Rough figures, taken from calculations and perturbed at random.

The approximate r²SCAN+rVV10 with HSE06 band edges prediction for the band offset VBM(Si) − VBM(SmSF) of Si (100) [Fd3̄m]/SmSF (001) [P4/nmm] (remark: 4f levels left out) is 2.09 eV.
With the approximate r²SCAN+rVV10 with HSE06 band edges functional, the band offset VBM(TeO₂) − VBM(La₂O₃) for TeO₂ (110) [P4₁2₁2]/La₂O₃ (0001) [P3̄m1] works out to about -0.14 eV.
Density functional theory with approximate r²SCAN+rVV10 with HSE06 band edges puts the band offset VBM(DyCl₃) − VBM(PbTiO₃) for DyCl₃ (010) [Cmcm]/PbTiO₃ (100) [P4mm] (remark: 4f levels left out) at about -2.89 eV.
Approximate r²SCAN+rVV10 with HSE06 band edges puts the band offset VBM(YF₃) − VBM(SiGe) for YF₃ (010) [Pnma]/SiGe (110) [F4̄3m] at about -6.29 eV.
[approximate r²SCAN+rVV10 with HSE06 band edges] The band offset VBM(SrWO₄) − VBM(InSe) for I41/a SrWO4(101) on P-6m2 InSe(0001) is about -0.91 eV.
Approximate r²SCAN+rVV10 with HSE06 band edges | Pm-3m RbGeI3(110) on Immm RbO(001) | band offset VBM(RbGeI₃) − VBM(RbO) | 0.4 eV
Checked the approximate r²SCAN+rVV10 with HSE06 band edges band offset VBM(MgRh₂O₄) − VBM(ZnSiN₂) for MgRh₂O₄ (111) [Fd3̄m]/ZnSiN₂ (100) [Pna2₁] and got 0.17 eV.
